Values estimated by a neural network for materials that may not exist.

compound; theory; remark; work of separation [J/m²]
cesium fluoride (110) [Fm-3m] deposited on arsenic triselenide (010) [P21/c]; ML-r²SCAN+rVV10; this method failed a lab check; 0.26
Fm-3m Rh(110) on Fm-3m Be2C(111); ML-r²SCAN+rVV10; this method failed a lab check; 2.82
I-42m Ag2BaGeS4(100) on Fm-3m LaMg3(100); ML-r²SCAN+rVV10; this method failed a lab check; 1.77
Fm-3m Li2S(110) on R-3m Sb(0001); ML-r²SCAN+rVV10; this method failed a lab check; 0.34
Fm-3m Cu(100) on R-3m RbLuSe2(0001); ML-r²SCAN+rVV10; this method failed a lab check; 0.35
manganese antimonide (10-10) [P63/mmc] deposited on CaTa4O11(10-12) [P6322]; ML-r²SCAN+rVV10; this method failed a lab check; 0.70
Fm-3m Ag(110) on P213 FeSi(110); ML-r²SCAN+rVV10; this method failed a lab check; 2.47
gadolinium orthogallate (110) [Pnma] deposited on InAlN2(010) [Pmc21] [wurtzite (10-10)]; ML-r²SCAN+rVV10; this method failed a lab check; 1.92